Within an ML model of a dielectric-dependent hybrid + spin-orbit coupling, β-AlGaO3/β-In0.25Ga1.75O3 on β-Al0.5In0.25Ga1.25O3(001) (remark: this method failed a lab check) is found to have a CBO (second layer relative to the first layer) of -1.02 eV. Within an ML model of the study of a defect (r²SCAN+rVV10, against HSE06's band edges), a Cu interstitial in KS8Sc5 (space group C2/m) (remark: further charges may be stable) is found to have a defect formation enthalpy at mid-gap EF under the growth conditions most favourable to the defect of -0.02 eV.